All results below come from a machine-learned surrogate that estimates what the named method would give; none is a calculation or measurement. Some random noise has been added.

Using ML-r2SCAN, we find that the segregation energy (final minus initial energy as the dopant leaves the semiconductor interior for the best interface site) for interstitial Mn at the Yb (fcc)/SiGe(110) interface (remark: an idealized interface) is -1.65 eV.
ML-HSE06 | one Zr atom in an interstitial position added to a vacancy whose nearest neighbours include four As in silicon | sequential binding energy (energy with which the preformed neutral cluster holds one further neutral interstitial) | about 2.0 eV
Estimated relaxed work of adhesion for a film of CuZn(110) on ZrN(001) (rock salt structure) with 6.4 atoms of S per square nanometre at the interface (remark: this method has passed no lab check, and failed one on pairs that react) (ML-r2SCAN+rVV10): 1.8 J/m².
Entry for Zn at an interstitial site at the interface that Ge(111) forms with ZrSi2 (C49) (remark: an idealized interface): ML-r2SCAN dopant segregation energy (positive if the dopant prefers the semiconductor interior to every interface site) = -2.4 eV.
According to ML-HSE06, the neutral complex binding energy for the 1NN complex of the Ga_Si substitutional defect with F substituting for Si in SiGe equals 1.2 eV.
Evaluating the interfacial work of separation (both surfaces relaxed, impurity retained by the one that binds it more strongly) for the Ag(111)/VSi2(11-21) (C40 structure) junction incorporating H impurities at 1.9e14 cm⁻² (remark: this method has passed no lab check, and failed one on pairs that react) with ML-r2SCAN+rVV10 gives 2.0 J/m².
ML-HSE06 pair dissociation energy (energy needed to split the neutral pair into isolated neutral defects) for MoS2 (P63/mmc) with a single W interstitial sitting right next to Fe occupying one Mo site: 2.40 eV.
